Estimates, from a fitted model

Columns: ML-estimated band-gap energy [eV]; ML-estimated mean atomic volume [Å³]; ML-estimated bulk modulus K [GPa]
GdCoO3 | 1.27 10.5 177
Cmcm BaSmAgSe3 | 2.06 27 46.9
Sm0.45La2.55ScO6 | 5.35 15.3 142
ZnAgHoAs2 | 0.64 21 69
BaBe2N1.84Nb0.16 | 1.64 13.8 95
Sb8Br2O11 | 2.86 18.7 29.5
NdCd4Ga3O10 | 3.01 13.3 137
ZnEu2Si2S6O | 2.60 22 53
Ga3AsP2 | 2.08 21 81
InBa3S4I | 3.23 30 37.2
Sb2Te2.76S0.24 | 0.37 31 36.7
Pb0.8Ag0.2Se | 0.40 27 49.9
Ni6Ge6O24H12 | 4.07 9.2 88
Y3AgSnSe7 | 1.69 25 56
Ge0.4Sn0.6O2 | 3.93 10.9 220
In0.09Ga0.91As0.6P0.4 | 1.79 22 77
NdTeClO3 | 3.95 17.9 53
La3WBr3O6 | 3.58 17.2 83
Cs2Ga2GeS6 | 3.32 28 19.7
Cu3TmSe3 | 0.90 19.5 67
Ta2Tl3AsS11 | 1.81 25 23.7
SnZnRb2S4 | 3.01 28 22.4
Ru2Y3Rb3S8O28 | 2.28 14.3 37.8
AlAg(InSe3)2 | 1.75 27 34.3
DyRbSe2 | 3.05 30 39.8
HfK8As4 | 0.98 34 19.9
Zn2Sb0.08In1.92S5 | 2.75 22 57
Ag2Al2GeSe6 | 2.25 24 40.5
CsRbS | 3.28 38 17.3
Sn0.2Ge1.8Se3 | 1.77 26 24.1
Ba4S0.35Te6.65 | 1.18 38 29.9
CeSeF | 2.07 20 86